Estimates from a network trained on simulations for possibly hypothetical materials (not simulated directly):

At the ML-r2SCAN level, MnPd4CuGa2 in P-3m1 shows a 44 component of the elastic stiffness tensor in Voigt notation of 34 GPa. According to ML-r2SCAN+U shifted to the HSE06 gap, CaCrF₅ in P2₁2₁2₁ has an optical absorption edge at 10 μm⁻¹ (direct transitions only) of 7.8 eV.